Neural-network predictions for known or invented materials (not first-principles results)

With ML-HSE06 hybrid DFT, we obtain for Se<sub>0.77</sub>Sb<sub>0.11</sub>Ge<sub>0.09</sub>Al<sub>0.03</sub> glass (remark: a learned potential made the glass) a predicted band gap excluding tail states of 1.97 eV.
Calculations on As<sub>0.55</sub>S<sub>0.19</sub>Se<sub>0.14</sub>Ga<sub>0.12</sub> glass with ML-HSE06 hybrid DFT (remark: a learned potential made the glass) yield a predicted band gap excluding tail states of 1.90 eV.
With ML-r2SCAN meta-GGA, we obtain for Si<sub>0.7</sub>Mg<sub>0.21</sub>La<sub>0.09</sub>O<sub>1.75</sub> glass (remark: a learned potential made the glass) a predicted electronic band gap taking tail states into account of 4.36 eV.
With ML-r2SCAN meta-GGA, we obtain for Si<sub>0.66</sub>Ti<sub>0.22</sub>Ta<sub>0.12</sub>O<sub>2.06</sub> glass (remark: a learned potential made the glass) a predicted electronic band gap taking tail states into account of 3.57 eV.